The numbers that follow are not calculations or measurements: all are machine-learned estimates of what the specified method would give. Some random noise has been added.

For an interface between Rh (fcc) and Ge(001) containing As on the Ge sublattice (remark: an idealized interface), the segregation energy expected from estimated r2SCAN is about -1.2 eV.
This section concerns Cr(110) deposited over 12.9 P atoms per square nanometre on N-ended ε-TaN-type TaN(11-21) (remark: this method has passed no lab check, and failed one on pairs that react), whose impurity-modified work of separation in estimated r2SCAN+rVV10 is 1.2 J/m2.
For a system consisting of C substituting for Si at the interface of Si(111) with an overlayer of Nb6C5 (relaxed from COD 1536531) (remark: an idealized interface), the estimated r2SCAN energy of segregation (dopant at the optimal interface site minus dopant in the semiconductor) is -1.1 eV.
For one C atom in an interstitial position at the junction of Zn and Ge(001) (remark: an idealized interface), the estimated r2SCAN segregation energy (best interface site versus semiconductor bulk, negative values favour pile-up) is -2.3 eV.
This section concerns Ge on the Si sublattice directly beside Te at a site normally held by Si in Si (Fd-3m), whose binding energy (neutral pair relative to its separate neutral parts, positive if bound) in estimated HSE06 is 0.3 eV.
Within estimated HSE06, the complex binding energy (sum of the two neutral formation energies minus that of the neutral pair) for the 1NN complex of one Be atom in place of a host Zn atom with Ga substituting for Zn in zinc-blende ZnTe comes to about 0.6 eV.
Using estimated r2SCAN, we find that the best-site segregation energy for the W_i defect placed at the Ca-on-Si(110) interface (remark: an idealized interface) is about -2.6 eV.
The estimated r2SCAN bulk-to-interface segregation energy for a single Cl interstitial at the junction of MoIr3 (relaxed from COD 1523680) and SiGe(001) (remark: an idealized interface) is -2.7 eV.
Estimated HSE06 predicts the trap binding energy (last interstitial only, all species neutral, positive if trapped) for the Li interstitial trapped by the Bi3V cluster in Si to be about 0.8 eV.
With estimated r2SCAN, the best-site segregation energy (interface minus semiconductor interior) for B substituting for Si at the interface between NiZn and Si(001) (remark: an idealized interface) is -0.58 eV.
If estimated HSE06 is used for an interstitial Pd atom held at the vacancy-dopant cluster As3V in silicon, the resulting interstitial trapping energy (energy before capture minus energy after, neutral charge states throughout) is about 3.2 eV.
For Cu(111) on RuO2(110) (rutile structure) with 7.7 atoms/nm² of C trapped beneath the film (remark: not checked against measurements), the work of separation (relaxed separated slabs minus the joined interface, per unit area, with the impurity on its preferred side) expected from estimated r2SCAN is about 1.7 J/m2.
The entry for W(110)/S-ended Ti2SC(0001) (211 MAX structure) with 0.75 ML of C between film and substrate (remark: not checked against measurements) records the estimated r2SCAN relaxed separation energy per unit area as about 0.8 J/m².
For the pair dissociation energy (energy needed to split the neutral pair into isolated neutral defects) for one Sb atom in place of a host O atom paired with one Fe atom in an interstitial position at nearest-neighbour distance in LaAlO3 (R-3c), the estimated HSE06 value is 3.0 eV.
When C substituting for Si sitting between the Na film and the Si(001) surface (remark: an idealized interface) is treated with estimated r2SCAN, the interfacial segregation energy (energy at the preferred interface site, taking the semiconductor interior as zero) is -0.1 eV.
